Learned estimates of DFT results.

[ML-r2SCAN+rVV10 with HSE06 band edges] CoAl(110) on top of YAlO3(010): electron barrier height = 3.83 eV
[ML-r2SCAN+rVV10 with HSE06 band edges] Al3Sc(111) on CaWO4(001) (scheelite structure): electron barrier height = 0.89 eV
[ML-r2SCAN+rVV10 with HSE06 band edges] Os(0001) on YAlO3(100) (orthorhombic perovskite structure): electron barrier height = 3.53 eV
[ML-r2SCAN+rVV10 with HSE06 band edges] Bi(0001) on ZnO(10−10) (wurtzite structure): electron barrier height = 0.30 eV
[ML-r2SCAN+rVV10 with HSE06 band edges] Pd(001) on top of rutile-type GeO2(110): electron barrier height = 0.98 eV
[ML-r2SCAN+rVV10 with HSE06 band edges] Pb(001) on top of CaF2(110): electron barrier height = 4.46 eV
[ML-r2SCAN+rVV10 with HSE06 band edges] Cd(0001) on NaTaO3(010) (orthorhombic perovskite structure): electron barrier height = 0.46 eV
[ML-r2SCAN+rVV10 with HSE06 band edges] Nb(110) on top of SnO2(101): electron barrier height = -0.33 eV
[ML-r2SCAN+rVV10 with HSE06 band edges] Re(0001) on top of LiF(001): electron barrier height = 6.38 eV
[ML-r2SCAN+rVV10 with HSE06 band edges] Pd(001) on top of tetragonal zirconia-type HfO2(001): electron barrier height = 2.34 eV
[ML-r2SCAN+rVV10 with HSE06 band edges] AgMg(110) on top of polar orthorhombic hafnia-type ZrO2(110): electron barrier height = 1.37 eV
[ML-r2SCAN+rVV10 with HSE06 band edges] CuZn(110) on top of LiYF4(101): electron barrier height = 4.14 eV
[ML-r2SCAN+rVV10 with HSE06 band edges] Ta(110) on MgF2(100) (rutile structure): electron barrier height = 2.62 eV
[ML-r2SCAN+rVV10 with HSE06 band edges] Ni(001) on top of CdF2(110): electron barrier height = 0.55 eV
[ML-r2SCAN+rVV10 with HSE06 band edges] Ag(001) on top of Al-terminated LiAlO2(101): electron barrier height = 3.25 eV
[ML-r2SCAN+rVV10 with HSE06 band edges] Pt(001) on top of Li-terminated LiAlO2(101): electron barrier height = 3.35 eV
[ML-r2SCAN+rVV10 with HSE06 band edges] Cr(110) on top of ThO2(111): electron barrier height = 1.69 eV
[ML-r2SCAN+rVV10 with HSE06 band edges] Be(0001) on AlF3(10−10) (rhombohedral trifluoride structure): electron barrier height = 3.15 eV
[ML-r2SCAN+rVV10 with HSE06 band edges] Ni(001) on Mg-ended KMgF3(001) (cubic perovskite structure): electron barrier height = 4.47 eV
[ML-r2SCAN+rVV10 with HSE06 band edges] Pt(111) on top of Y2SiO5(001): electron barrier height = 4.21 eV
[ML-r2SCAN+rVV10 with HSE06 band edges] Pb(111) on BeAl2O4(100) (olivine structure): electron barrier height = 4.86 eV
[ML-r2SCAN+rVV10 with HSE06 band edges] Pd(111) on top of B2O3(01−11): electron barrier height = 3.77 eV
[ML-r2SCAN+rVV10 with HSE06 band edges] AgMg(110) on top of anatase-type TiO2(101): electron barrier height = 0.09 eV
[ML-r2SCAN+rVV10 with HSE06 band edges] Sn(100) on top of Ta2O5(100): electron barrier height = 0.47 eV